Sr6Se5O (space group C2/m) by ML-r²SCAN+rVV10 => electron effective mass 0.44 m_0
GePb9Se16O42 (space group No. 75) by ML-r²SCAN+rVV10 => shear elastic modulus 23.0 GPa
PtCsKBr4 (space group No. 6) by ML-r²SCAN+rVV10 => E_f -1.30 eV per atom
amorphous Mo71Ge29 oxide by ML-r²SCAN+rVV10 (remark: a learned potential made the glass) => modulus of elasticity in tension 40.1 GPa
LaB6Ir3Pd9 (space group No. 166) by ML-r²SCAN, quasi-harmonic to first order => α_V/3 at 300 K (r2SCAN) 8.5 ppm/K
Cr2Al2FeMgO8 (space group No. 44) by ML-HSE06 => predicted band gap E_g 2.85 eV
Sc4Ac4Te10SeS (space group No. 8) by ML-rev-vdW-DF2 => E_f -1.57 eV per atom
Mg2SnGeN4 (space group Pmn21), C on N's site by ML-r²SCAN with HSE06 band edges (remark: further charges may be stable) => ε(0/1+) − E_v 0.43 eV